Approximate values from a learned model for possibly hypothetical materials:

CsBS4 in P4/ncc by ML-r2SCAN+rVV10 → zero point energy 53.3 meV/atom